{"compound": "TcCrNa2O6", "space_group": "P2_1/c, no. 14", "method": "ML-r²SCAN+U", "formation enthalpy [eV per atom]": -1.94}